Machine-learning estimates for real and hypothetical materials.

ML-DFT-r2SCAN run on SrZrSc2CrGe6 (R3m) finished: elastic constant (C44) = 50 GPa
ML-r²SCAN and HSE06 run on YInSe2 (R-3m) finished: elastic constant (C44) = 26 GPa
ML-DFT-r2SCAN run on YAsRu3PtC (Cmmm) finished: elastic constant (C44) = 66 GPa
ML-DFT-r2SCAN run on TaW2Mo (Immm) finished: elastic constant (C44) = 122 GPa
ML-DFT-r2SCAN run on LaZn4Ge2 (P4_2/mnm) finished: elastic constant (C44) = 41 GPa
ML-DFT-r2SCAN run on Mn3ZnN4 (I-42m) finished: elastic constant (C44) = 68 GPa
ML-DFT-r2SCAN run on CaAu2GaZr (P4/nmm) finished: elastic constant (C44) = 29 GPa
ML-DFT-r2SCAN run on CaRuPtAs2 (I-4m2) finished: elastic constant (C44) = 10 GPa